Approximate values from a learned model for materials that may not exist (not first-principles results):

Formula & Symmetry & Method & Remark & Result \\
\hline
Ba2HfSiP4 & C2/c & ML-r2SCAN & - & ΔHf -1.04 eV per atom \\
monoclinic ordered NiSn0.25Ge0.75 & P2_1/m & ML-r²SCAN, quasi-harmonic to first order & - & average linear CTE at 300 K (r2SCAN) 12.7 10⁻⁶/K \\
cubic yttrium orthoaluminate(100) & Ia-3 & ML-r2SCAN & - & E_surf 1.45 J/m2 \\
bilayer Sb2AsS2 & - & ML-r²SCAN+rVV10 & this method failed a lab check & work of separation 0.388 J/m2 \\